## LiLaNb2O7 (space group P4/mmm)
ML-r2SCAN+SOC results
conduction spin splitting coefficient α: 0.000 eV Å

## BaTl6Au2O8 (space group C2)
ML-r2SCAN+SOC results
conduction spin splitting coefficient α: 0.267 eV Å

## C12H12Br2MnN2O2 (space group P-1)
ML-r2SCAN+SOC results
conduction spin splitting coefficient α: 0.000 eV Å

## MgCdTe2 (space group Cm)
ML-r2SCAN+SOC results
conduction spin splitting coefficient α: 0.102 eV Å